Rough figures, taken from calculations and perturbed at random

4H-SiC, Ga on the Si site next to an O_C substitution by approximate HSE06 -> binding energy with the Fermi level at mid-gap 1.84 eV
wurtzite ZnO (P63mc), Na at a Zn site beside Ag in place of one Zn atom by approximate HSE06 (remark: a level of Na_Zn may be missing) -> binding energy in the neutral charge state 1.13 eV
monoclinic ZrO2, C on O's site next to Sc on Zr's site by approximate HSE06 (remark: C_O(+6) may not be converged; the host may rearrange around Sc_Zr(+1)) -> binding energy for E_F pinned at the host's own trapped hole's level 1.25 eV
LiTaO3 (R3c), migration of interstitial Ni, rhombohedral, charge 0 by approximate r2SCAN -> activation energy for migration (within the (0 0 1) plane) 0.57 eV